Estimates, from a fitted model

Lab notebook, p. 12: Tm<sub>2</sub>Zn, ML-estimated melting point T_m = 1365 kelvin
Assume the ML-estimated point of fusion of Nd3HoSb4 is 2391 K.
Students should remember that TaBr<sub>3</sub> has an ML-estimated melting temperature T_m of 870 kelvins.